Values estimated by a neural network for materials that may not exist (not simulated directly).

orthorhombic SrAg2BSe4 (space group I222); ML-HSE06; predicted band gap 0.00 eV
Sn2GeO4 (space group P-1), Sn on Ge's site, in the growth that favours it most; ML-r2SCAN with HSE06 band edges (remark: further charges may be stable); formation energy ΔEf with the Fermi level at the center of the bandgap 0.33 eV
hexagonal La (space group P63/mmc), dilute limit of Mg doping; ML-r2SCAN; enthalpy of solution from the pure element -0.10 eV
triclinic SrTl2Br4 (space group P-1); ML-HSE06; predicted band gap 4.03 eV
monolayer PtS2 on 1T-TaSe2; ML-r2SCAN+rVV10; rigid work of separation 0.29 J/m^2
orthorhombic V10In5Se16(221) slab (space group Cmm2); ML-r2SCAN+U+rVV10; ionisation energy 4.81 eV
trigonal Ba6GaAs3AuBr9 (space group P31m); ML-r2SCAN+rVV10; effective mass of electrons 0.59 m_0
Ca2AuInO4 (space group P4/mmm); ML-r2SCAN; static εr 10.4
monoclinic Sr2AgF7 (space group C2), Ag–Sr antisite pair, charge: 0; ML-r2SCAN; energy cost of swapping two nearby atoms 1.24 eV
tetragonal CsAlTe2 (space group I-42d); ML-HSE06 with spin-orbit coupling where it matters, averaged at 300 K, over all directions; ⟨mh*⟩ (HSE06) 0.73 m_0
monoclinic ZnIn2SnN4(010) slab (space group Pc); ML-r2SCAN; ionisation energy 5.28 eV
Zr2Ga/SiGe(110) contact; ML-r2SCAN; areal energy density of the interface -0.14 J/m^2
monoclinic Rb2TeSe4 (space group C2/m), neutral vacancy on the selenium sublattice, selenium chemical potential at its upper limit; ML-r2SCAN+rVV10; E_f 0.66 eV
RuSb/AlGaN2(0001) contact; ML-r2SCAN with HSE06 band edges (remark: this method failed a lab check); ΦBn 1.11 eV
tetragonal Ta9ZnFe2MoN4 (space group P4/mmm); ML-r2SCAN, quasi-harmonic to first order; αV/3 at 300 K (r2SCAN) 6.0 ppm/°C
rhombohedral CeSeSI2 (space group R3); ML-HSE06; predicted band gap 1.56 eV
trigonal Tb3Hf4Ga14Pt3(10-10) slab (space group P-3m1); ML-r2SCAN; surface energy σ 1.34 J/m^2
monoclinic Y10MgGeAs3S7 (space group Cm); ML-HSE06; predicted band gap 0.00 eV
monoclinic Sr6P2NS(100) slab (space group P21/c); ML-r2SCAN+rVV10; surface energy σ 0.59 J/m^2
Li2ReCl6 (space group R-3), (10-11) surface; ML-r2SCAN+rVV10; ionisation energy 6.73 eV
rhombohedral Ag2PtO3(11-20) slab (space group R3c); ML-r2SCAN; ionisation energy 5.51 eV
tetragonal K2TiH6 (space group P42/mnm); ML-r2SCAN0 (remark: without LO-TO splitting); ω_max(Γ) 1744 cm-1
orthorhombic Ba2In2O4(O2) (space group Amm2), (010) face, from the bulk band edges; ML-r2SCAN; ionisation energy 5.52 eV
orthorhombic Sr3SnF2 (space group Pnma), temperature: 300; ML-r2SCAN; isotopically pure average lattice thermal conductivity at 300 K (r2SCAN, BTE) 1.42 W/(m K)
Ge0.90625Si0.09375/GaAs0.1875P0.375Sb0.4375 (substrate: Ge(110)); ML-HSE06 + spin-orbit coupling (remark: this method failed a lab check); electron barrier from Si0.09375Ge0.90625 into GaAs0.1875P0.375Sb0.4375 0.18 eV
tetragonal BiMgO2F (space group P4mm), T = 300 K; ML-r2SCAN+rVV10; isotopically pure lattice thermal conductivity 7.6 W/(m K)
orthorhombic CsTiOF3 (space group Ama2); ML-r2SCANh (remark: without LO-TO splitting); ω_max(Γ) 822 cm-1
amorphous Si53Ta47 oxide; ML-r2SCAN (remark: a learned potential made the glass); formation energy per atom -2.92 eV atom⁻¹
Mg2V2W3O15 (space group P-1); ML-DD-r2SCANH with spin-orbit coupling; predicted band gap 2.87 eV
Pd(111) covered by NaF(100); ML-r2SCAN+rVV10 (remark: this method failed a lab check); ideal work of separation (W_sep) 0.57 J/m^2
MnNiPdAl (space group I-4m2), (116) surface; ML-RPBE; RPBE-calculated hydrogen adsorption energy ΔE_H* -0.41 eV
CdZnTe2(001) [zincblende (100)] deposited on ZnGa2Te4(100); ML-r2SCAN+rVV10 with HSE06 band edges; hole barrier from CdZnTe2 into ZnGa2Te4 0.63 eV